These calculated values have been blurred a little, so none is exact

m-ZrO₂, F at an interstitial site next to H at an interstitial site; approximate HSE06 (remark: F_i–H_i can rearrange into a lower defect; the host may rearrange around F_i(0); F_i can rearrange into a lower defect); complex binding energy (energy cost of separating the pair) for Fᵢ× + Hᵢ• -> (Fᵢ-Hᵢ)• 0.27 eV
zinc-blende SiGe (F-43m, no. 216), missing Ge atom next to H at an interstitial site, chemically ordered alloy; approximate HSE06 (remark: v_Ge–H_i(-2) can rearrange into a lower defect; v_Ge(-1) can rearrange into a lower defect); complex binding energy (energy cost of separating the pair) for v_Ge′ + Hᵢ′ -> (v_Ge-Hᵢ)′′ 1.96 eV
rutile SnO₂ (P4₂/mnm, no. 136), In incorporated on the Sn sublattice next to Sb incorporated on the Sn sublattice; approximate HSE06; complex binding energy (energy cost of separating the pair) for Fermi energy at the valence band edge -0.17 eV
β-Si₃N₄, Hf incorporated on the Si sublattice next to O at an interstitial site; approximate HSE06; complex binding energy (energy cost of separating the pair) for Hf_Si× + Oᵢ× -> (Hf_Si-Oᵢ)× 1.1 eV
wurtzite GaN (P6₃mc, no. 186), H at an interstitial site next to H at an interstitial site; approximate HSE06; complex binding energy (energy cost of separating the pair) for Hᵢ• + Hᵢ• -> (Hᵢ-Hᵢ)•• -0.03 eV
alpha-CaF₂, Na incorporated on the Ca sublattice next to O incorporated on the F sublattice; approximate HSE06 (remark: the host may rearrange around O_F(+2)); complex binding energy (energy cost of separating the pair) for Fermi level at the host's own trapped hole's level 0.72 eV
alpha-BeO, B incorporated on the Be sublattice next to Li incorporated on the Be sublattice; approximate HSE06; complex binding energy (energy cost of separating the pair) for B_Be′ + Li_Be′ -> (B_Be-Li_Be)′′ 0.22 eV
zinc-blende GaP (F-43m, no. 216), O incorporated on the P sublattice next to H at an interstitial site; approximate HSE06; complex binding energy (energy cost of separating the pair) for neutral defects 2.42 eV
anatase TiO₂, Nb incorporated on the Ti sublattice next to Y incorporated on the Ti sublattice; approximate HSE06; complex binding energy (energy cost of separating the pair) for Fermi energy at mid-gap 0.39 eV
β-Ga₂O₃, C incorporated on the O sublattice next to H at an interstitial site; approximate HSE06; complex binding energy (energy cost of separating the pair) for Fermi energy at the conduction band edge 2.29 eV
romarchite (SnO), Ga incorporated on the Sn sublattice next to N incorporated on the O sublattice; approximate HSE06; complex binding energy (energy cost of separating the pair) for Ga_Sn• + N_O′ -> (Ga_Sn-N_O)× 0.47 eV
4H-SiC (P6₃mc, no. 186), S incorporated on the C sublattice next to N at an interstitial site; approximate HSE06 (remark: N_i can rearrange into a lower defect); complex binding energy (energy cost of separating the pair) for Fermi energy at mid-gap 1.08 eV
ZnTe (F-43m, no. 216), Cl incorporated on the Te sublattice next to H at an interstitial site; approximate HSE06; complex binding energy (energy cost of separating the pair) for neutral defects 2.67 eV
ferroelectric orthorhombic HfO₂, Al incorporated on the Hf sublattice next to N incorporated on the O sublattice; approximate HSE06; complex binding energy (energy cost of separating the pair) for Al_Hf× + N_O••• -> (Al_Hf-N_O)••• 2.73 eV
alpha-Al2O3 (R-3c), Ti on Al's site next to Y on Al's site; approximate HSE06; complex binding energy (energy cost of separating the pair) for Ti_Al• + Y_Al• -> (Ti_Al-Y_Al)•• -0.28 eV
wurtzite AlN, C incorporated on the N sublattice next to O incorporated on the N sublattice; approximate HSE06; complex binding energy (energy cost of separating the pair) for C_N′ + O_N′ -> (C_N-O_N)′′ 0 eV
bixbyite Y₂O₃, Al incorporated on the Y sublattice next to Hf incorporated on the Y sublattice; approximate HSE06; complex binding energy (energy cost of separating the pair) for Fermi energy at mid-gap 0.12 eV
cubic BAs (F-43m, no. 216), Be incorporated on the B sublattice next to a missing B atom; approximate HSE06; complex binding energy (energy cost of separating the pair) for Be_B′ + v_B× + h⁺ -> (Be_B-v_B)× 0.83 eV
HfZrO₄ (Pc, no. 7), Si incorporated on the Hf sublattice next to H at an interstitial site, chemically ordered alloy; approximate HSE06; complex binding energy (energy cost of separating the pair) for Si_Hf× + Hᵢ′ -> (Si_Hf-Hᵢ)′ 1.29 eV
diamond cubic Si (Fd-3m), B on Si's site next to interstitial C; approximate HSE06; complex binding energy (energy cost of separating the pair) for B_Si′ + Cᵢ• + h⁺ -> (B_Si-Cᵢ)• 1.87 eV
zinc-blende AlAs, aluminum–arsenic divacancy; approximate HSE06 (remark: v_Al can rearrange into a lower defect); complex binding energy (energy cost of separating the pair) for v_Al′′′ + v_As• -> (v_Al-v_As)′′ 2.41 eV
c-BN, Mg incorporated on the B sublattice next to Mg incorporated on the B sublattice; approximate HSE06; complex binding energy (energy cost of separating the pair) for neutral defects 0.72 eV
rhombohedral LaAlO₃, F incorporated on the O sublattice next to Hf incorporated on the Al sublattice; approximate HSE06; complex binding energy (energy cost of separating the pair) for Fermi energy at mid-gap -0.67 eV
zircon-type HfSiO₄, Al incorporated on the Si sublattice next to a missing O atom; approximate HSE06; complex binding energy (energy cost of separating the pair) for Al_Si′ + v_O′′ -> (Al_Si-v_O)′′′ -1.48 eV
wurtzite ZnO (P63mc), Al on Zn's site next to Ga on Zn's site; approximate HSE06; complex binding energy (energy cost of separating the pair) for Fermi energy at the conduction band edge -0.29 eV
2H-MoS₂, N incorporated on the S sublattice next to Nb incorporated on the Mo sublattice; approximate HSE06; complex binding energy (energy cost of separating the pair) for Fermi energy at the conduction band edge -0.59 eV
InGaZnO₄ (P2/m, no. 10), Al incorporated on the Ga sublattice next to Sn incorporated on the In sublattice, chemically ordered alloy; approximate HSE06; complex binding energy (energy cost of separating the pair) for Fermi energy at the conduction band edge -0.19 eV
ZrSiO4 (I41/amd), P on Si's site next to Y on Zr's site; approximate HSE06; complex binding energy (energy cost of separating the pair) for neutral defects 5.87 eV